Estimated by a model fitted to DFT

## bixbyite In2O3, Sn at a site normally held by In adjacent to an interstitial Cr atom
ML-HSE06 results
binding energy at E_F = mid-gap: -0.79 eV

## fluorite-type CoSi2, Mg_Si-V_Si pair
ML-r2SCAN results
migration barrier: 1.87 eV

## Si [Fd-3m], migration of interstitial Mn, diamond-cubic, charge +2
ML-estimated r2SCAN results
migration enthalpy: 0.85 eV

## α-Al2O3, Sn_Al substitution beside a Be_Al substitution
ML-estimated HSE06 results
energy lowering upon pairing, Be_Al(-1) + Sn_Al(-1) → Be_Al–Sn_Al(-2): -0.11 eV

## zinc-blende InP, first-neighbour pair formed by Mg on the In sublattice and the Cu interstitial
surrogate HSE06 results
binding energy (positive if they attract) (between neutral defects): 1.83 eV

## zinc-blende GaP, nearest-neighbour configuration of the P interstitial and La on the Ga sublattice
estimated HSE06 results
binding energy (positive if they attract) (Fermi level at the conduction band's bottom): 0.27 eV

## germanium, Pt on Ge's site next to interstitial Na
ML-predicted HSE06 results
E_B (neutral): 0.79 eV

## α-quartz SiO2, substitutional Mg on the Si sublattice beside a K_Si substitution
surrogate HSE06 results
remark: shallow levels aren't counted
thermodynamic -2/-3 level above the valence band: 4.38 eV

## HfZrO4 [Pc], As-on-Zr substitution as a nearest neighbour of N substituting for O, an ordered alloy
ML-estimated HSE06 results
association energy for As_Zr(-1) + N_O(-1) → As_Zr–N_O(-2): 0.17 eV

## monoclinic HfO2, vacancy left by a missing Hf atom adjacent to the Cd_Hf substitutional defect
ML-estimated HSE06 results
complex binding energy for total charge -6: -1.3 eV

## cubic diamond (C), silicon at a carbon site beside substitutional lutetium on the carbon sublattice
estimated HSE06 results
binding energy (Fermi level at the conduction band's bottom): -1.74 eV

## sinoite (Si2N2O), Fe on Si's site next to a vacancy of Si
ML-HSE06 results
remark: shallow levels aren't counted
-5/-6 ionization level above the VBM: 5.8 eV